Estimates for ideal, clean interfaces

When Mo(110) in contact with W-terminated W₂B(001) is calculated with surrogate r2SCAN+rVV10 (remark: this method has passed no lab check, and failed one on pairs that react), the W_sep is 6.2 J/m2.

When FeSi(110)/In₄Te₃(010) is calculated with surrogate r2SCAN+rVV10, the W_sep is 1.2 J/m2.

When Ni(001) in contact with BaWO₄(101) is calculated with surrogate r2SCAN+rVV10 (remark: this method failed a lab check: a work of adhesion's change between two substrates), the W_sep is 0.9 J/m2.

We ran surrogate r2SCAN+rVV10 on PdTe(101̄0)/Ge(110) (remark: this method failed a lab check: work of separation) and found that its W_sep is 1.6 J/m2.

When Ta₂AlC(0001)/NiAl(111) is calculated with surrogate r2SCAN+rVV10, the W_sep is 4.7 J/m2.

When WN(101̄0)/BP(110) is calculated with surrogate r2SCAN+rVV10 (remark: this method failed a lab check: work of separation), the W_sep is 0.8 J/m2.

We ran surrogate r2SCAN+rVV10 on Cr₂AlC(0001)/AgScSe₂(101̄2) (remark: this method failed a lab check: work of separation) and found that its W_sep is 2.4 J/m2.

We ran surrogate r2SCAN+rVV10 on Ho(0001)/TaP(101) and found that its W_sep is 4 J/m2.

We ran surrogate r2SCAN+rVV10 on I4/mmm SrGa4(101) on P63/mmc Co(0001) and found that its W_sep is 3 J/m2.

We ran surrogate r2SCAN+rVV10 on LuS(100)/LaCuO₃(011̄2) and found that its W_sep is 6.5 J/m2.

We ran surrogate r2SCAN+rVV10 on TiO₂(112) [I4₁/amd]/BaMoO₄(001) and found that its W_sep is 1.1 J/m2.

When ThGe(100)/K(110) is calculated with surrogate r2SCAN+rVV10, the W_sep is 0.6 J/m2.

When ZrPtGe(101)/Pd₃Te₂(021) is calculated with surrogate r2SCAN+rVV10, the W_sep is 2.8 J/m2.

When bcc W(100)/RbTmO₂(101̄1) is calculated with surrogate r2SCAN+rVV10 (remark: this method failed a lab check: work of separation), the W_sep is 0.7 J/m2.

We ran surrogate r2SCAN+rVV10 on NaErS₂(0001)/SrCl₂(110) and found that its W_sep is 0.5 J/m2.

When ZrSi₂(021)/Pt₂Si(112) is calculated with surrogate r2SCAN+rVV10, the W_sep is 2.9 J/m2.

We ran surrogate r2SCAN+rVV10 on YAg(111)/MgAu(111) and found that its W_sep is 2.6 J/m2.

We ran surrogate r2SCAN+rVV10 on Ni₃P(100)/tetragonal GeO₂(100) (remark: this method failed a lab check: work of separation) and found that its W_sep is 1.5 J/m2.

When LiCoO₂(101̄4)/NaLuS₂(0001) is calculated with surrogate r2SCAN+rVV10, the W_sep is 0.5 J/m2.

We ran surrogate r2SCAN+rVV10 on Mo(110)/c-BN(100) (remark: this method failed a lab check: work of separation) and found that its W_sep is 3.9 J/m2.

We ran surrogate r2SCAN+rVV10 on Cu₆Sn₅(110)/BaWO₄(001) (remark: this method failed a lab check: work of separation) and found that its W_sep is 0.5 J/m2.

We ran surrogate r2SCAN+rVV10 on P4/mbm V3B2(201) on Pnma LaLuO3(100) (remark: this method failed a lab check: work of separation) and found that its W_sep is 2.5 J/m2.

We ran surrogate r2SCAN+rVV10 on ZrAl₃(001)/La₂O₂S(011̄1) (remark: this method failed a lab check: work of separation) and found that its W_sep is 1.2 J/m2.

When I-42m Cu2CdSiTe4(001) on F-43m CuI(110) is calculated with surrogate r2SCAN+rVV10, the W_sep is 0.2 J/m2.